Estimates from a network trained on simulations

[ML-r²SCAN+rVV10] C10H20O2 in P21: electron effective mass m* = 2.75 m_0
[ML-r²SCAN] GaB15As8P8 in C2: electron effective mass m* = 0.38 m_0
[ML-r²SCAN] CsRb8Hg4H17 in I4/mcm: electron effective mass m* = 0.76 m_0
[ML-r²SCAN] CsSmMgSe3 in Cmcm: electron effective mass m* = 0.69 m_0
[ML-HSE06 with spin-orbit coupling where it matters, over all directions] Li3AgB4Se6S2 in P21: electron effective mass m* = 0.93 m_0
[ML-r²SCAN+U] FeCo2Sn2PdF18 in P21: electron effective mass m* = 10.9 m_0
[ML-r²SCAN+rVV10] C4H10Se in Pca21: electron effective mass m* = 1.36 m_0
[ML-r²SCAN+rVV10] C2H6BaN4O5 in P21/c: electron effective mass m* = 9.4 m_0
[ML-r²SCAN+U+rVV10] Rb3WCl7 in P4/mbm: electron effective mass m* = 7.2 m_0
[ML-r²SCAN] Ba2Zr2O5(OH)2·H2O in Fdd2: electron effective mass m* = 0.96 m_0
[ML-r²SCAN+rVV10] LaHSe in P63/mmc: electron effective mass m* = 0.42 m_0
[ML-r²SCAN+rVV10] SrBiCuSe3 in P21/m: electron effective mass m* = 0.35 m_0
[ML-r²SCAN] K3Na2NpO6 in C2/m: electron effective mass m* = 38 m_0
[ML-r²SCAN] KRb3Li2Ga2F12 in Fm-3m: electron effective mass m* = 0.58 m_0
[ML-r²SCAN+U+rVV10] (VH4)2Zn(SO4)2·6H2O in P21/c: electron effective mass m* = 31 m_0
[ML-r²SCAN] FrAsBrF3 in C2/m: electron effective mass m* = 1.35 m_0
[ML-r²SCAN+U] Cs2VF4 in I4/mmm: electron effective mass m* = 0.51 m_0
[ML-r²SCAN] C24H36N2NiO8 in P1: electron effective mass m* = 23.9 m_0
[ML-r²SCAN+rVV10] CuZnTaTe4 in P21: electron effective mass m* = 0.93 m_0
[ML-r²SCAN+rVV10] CaGe2Te3 in P-3m1: electron effective mass m* = 0.238 m_0
[ML-r²SCAN] ScAlZn3InSi3N9 in P1: electron effective mass m* = 0.35 m_0
[ML-r²SCAN] FrAl3F10 in Pmma: electron effective mass m* = 0.56 m_0
[ML-r²SCAN] barium erbium niobate in Fm-3m: electron effective mass m* = 0.77 m_0
[ML-r²SCAN+U] BaCrMo4O10 in P4/ncc: electron effective mass m* = 4.8 m_0
[ML-r²SCAN+U] Rb2TlGaO4 in I-4: electron effective mass m* = 0.41 m_0
[ML-r²SCAN] lutetium pyrosilicate in Pnma: electron effective mass m* = 0.47 m_0
[ML-r²SCAN+rVV10] MoTeCl3O2F3 in Cm: electron effective mass m* = 6.7 m_0
[ML-r²SCAN+U] Sn2CrO4 in C2/c: electron effective mass m* = 0.82 m_0
[ML-r²SCAN+rVV10] K6UAg2AuS7 in P1: electron effective mass m* = 5.7 m_0
[ML-r²SCAN] Mg3Al7Si4O22 in Amm2: electron effective mass m* = 10.3 m_0
[ML-r²SCAN] CuCdPu2O8 in Cmmm: electron effective mass m* = 2.9 m_0
[ML-r²SCAN] BaSr2LuScO6 in P43212: electron effective mass m* = 0.99 m_0